Output of a DFT surrogate for known or invented materials

## ZnSnO3(0001) surface in R-3, No. 148, from the bulk band edges
ML-DFT-r2SCAN results
electron affinity: 4.86 eV

## Be3B8O6N6(311) surface in Pmm2, No. 25, from the bulk band edges
ML-DFT-HSE06 results
electron affinity: 1.74 eV

## B4N2Te2O(001) surface in C2/m, No. 12, from the bulk band edges
ML-DFT-HSE06 results
electron affinity: 3.33 eV

## AlCl3 in R-3, (3-2-12) surface, from the bulk band edges
ML-r2SCAN+U+rVV10 results
electron affinity: 3.28 eV